Surrogate-model predictions

m-HfO2, nearest-neighbor pair of a N atom at an interstitial site and La replacing a Hf atom
functional: ML-HSE06
complex binding energy, La_Hf(-1) + N_i(+2) → La_Hf–N_i(+1): 0.92 eV

hafnon, HfSiO4, substitutional lanthanum on the hafnium sublattice paired with a tin atom occupying a hafnium site
functional: ML-HSE06
complex binding energy, La_Hf(-1) + Sn_Hf(-2) → La_Hf–Sn_Hf(-3): -0.46 eV

monoclinic ZrO2 (space group P21/c), Fe on Zr's site next to interstitial H
functional: estimated HSE06
pair binding energy at total charge -3: -0.22 eV

zinc-blende GaP, N_P-Mn_i pair
functional: estimated HSE06
binding energy of the pair in charge state +1: 0.45 eV

diamond cubic Si (space group Fd-3m), I_Si-Zn_Si complex
functional: estimated HSE06
binding energy (positive if they attract) (I_Si(+2) + Zn_Si(-2) → I_Si–Zn_Si(0)): 2.61 eV

α-quartz SiO2 (space group P3221), F_O-O_i complex
functional: surrogate HSE06
binding energy (positive if they attract) (F_O(+1) + O_i(-1) → F_O–O_i(0)): 3.35 eV

h-BN (space group P63/mmc), selenium at a nitrogen site next to titanium on the boron site
functional: estimated HSE06
binding energy of the complex formed via Se_N(+1) + Ti_B(0) → Se_N–Ti_B(+1): 0.7 eV

diamond-cubic Ge (space group Fd-3m), single Mg atom replacing Ge as a nearest neighbour of one Sn atom in place of a host Ge atom
functional: ML-estimated HSE06
binding energy (positive if they attract) (between neutral defects): -0.1 eV

quartz-type GeO2, nearest-neighbour pair of Fe on the Ge sublattice and Sr occupying one Ge site
functional: surrogate HSE06
complex binding energy, Fe_Ge(0) + Sr_Ge(-2) → Fe_Ge–Sr_Ge(-2): 0.67 eV

wurtzite GaN, 1NN complex of interstitial Na with one Ni atom in place of a host Ga atom
functional: ML-HSE06
association energy for Ni_Ga(-1) + Na_i(+1) → Ni_Ga–Na_i(0): 0.66 eV

2H-MoS2, B_Mo-Y_Mo complex
functional: surrogate HSE06
charge-conserving binding energy for B_Mo(-1) + Y_Mo(-1) → B_Mo–Y_Mo(-2): 0.67 eV

β-Ga2O3, I atom occupying an O site paired with Zn at a Ga site
functional: ML-HSE06
defect-pair binding energy for I_O(+1) + Zn_Ga(+1) → I_O–Zn_Ga(+2): 1.55 eV

zinc-blende GaAs (space group F-43m), nearest-neighbor pair of a F_i interstitial and a Be_Ga substitution
functional: surrogate HSE06
binding energy (positive if they attract) (Be_Ga(-1) + F_i(-1) → Be_Ga–F_i(-2)): -0.3 eV

rhombohedral LaAlO3 (space group R-3c), Ga on the La sublattice adjacent to substitutional Ge on the Al site
functional: ML-HSE06
binding energy (attraction positive) for Ga_La(-2) + Ge_Al(0) → Ga_La–Ge_Al(-2): 0.25 eV

wurtzite AlN (space group P63mc), O-on-N substitution adjacent to Na substituting for Al
functional: ML-HSE06
binding energy (positive if they attract) (Na_Al(-1) + O_N(+1) → Na_Al–O_N(0)): 1.73 eV

ceria (CeO2) (space group Fm-3m), Al_Ce-Al_Ce pair
functional: ML-HSE06
binding energy in the neutral charge state: 1.2 eV